Estimates for ideal, clean interfaces

surrogate r²SCAN+rVV10 run on cubic TmAu (110)/tetragonal CuBSe2 (101) (remark: this method failed a lab check: work of separation) finished: work of separation = 1.88 J/m2
surrogate r²SCAN+rVV10 run on tetragonal NbP (001)/monoclinic TiS3 (10-1) (remark: this method failed a lab check: work of separation) finished: work of separation = 3.79 J/m2
surrogate r²SCAN+rVV10 run on A15 Nb3Au (110)/cubic YSb (100) finished: work of separation = 2.23 J/m2
surrogate r²SCAN+rVV10 run on Fm-3m Al(111) on Fm-3m HfC(100) finished: work of separation = 2.26 J/m2
surrogate r²SCAN+rVV10 run on rhombohedral Ti8C5 (01-12)/cubic VN (100) finished: work of separation = 2.28 J/m2
surrogate r²SCAN+rVV10 run on cubic Fe (111)/cubic GaP (111)B (remark: this method failed a lab check: work of separation) finished: work of separation = 3.59 J/m2
surrogate r²SCAN+rVV10 run on R-3c Ni3C(01-12) on Fm-3m TbN(100) (remark: this method failed a lab check: work of separation) finished: work of separation = 2.66 J/m2
surrogate r²SCAN+rVV10 run on cubic V3Si (100)/pyrite-type RuTe2 (100) (remark: this method failed a lab check: work of separation) finished: work of separation = 2.77 J/m2
surrogate r²SCAN+rVV10 run on rhombohedral GeTe (11-20)/orthorhombic ScAlO3 (001) finished: work of separation = 0.59 J/m2
surrogate r²SCAN+rVV10 run on cubic Rb2TeCl6 (110)/cubic Y2Ti2O7 (110) finished: work of separation = 0.53 J/m2
surrogate r²SCAN+rVV10 run on TaN (10-10) (P-6m2)/tetragonal Hf3Te2 (001) finished: work of separation = 0.47 J/m2
surrogate r²SCAN+rVV10 run on cubic ScPt (110)/rhombohedral Al2O3 (01-12) (remark: this method failed a lab check: work of separation) finished: work of separation = 2.15 J/m2
surrogate r²SCAN+rVV10 run on R-3 CaPdF6(01-12) on P3121 GaPO4(10-10) finished: work of separation = 0.7 J/m2
surrogate r²SCAN+rVV10 run on cubic TiC (100)/SiO2 (101) (I-42d) (remark: this method failed a lab check: work of separation) finished: work of separation = 1.52 J/m2
surrogate r²SCAN+rVV10 run on cubic MgPd (111)/cubic TiIr3 (100) finished: work of separation = 3.77 J/m2
surrogate r²SCAN+rVV10 run on pyrite-type CuS2 (100)/hexagonal NbAu2 (11-20) finished: work of separation = 2.26 J/m2